Na4Pa3UN8 (space group C2/m, #12), (100) facet; ML-r²SCAN; ionization potential 1.99 eV